# Output of a DFT surrogate for possibly hypothetical materials (not calculations)

Q: What does ML-r2SCAN meta-GGA give for Gd$_{6}$Ge$_{2}$PbO$_{15}$ (space group P2$_{1}$/c, #14) (remark: without LO-TO splitting)?
A: The highest optical phonon frequency at Γ is 787 cm^-1.

Q: What does ML-r2SCAN+U give for MnFe$_{3}$N$_{8}$F$_{16}$ (space group P$\bar{1}$, #2) (remark: without LO-TO splitting)?
A: The highest optical phonon frequency at Γ is 2576 cm^-1.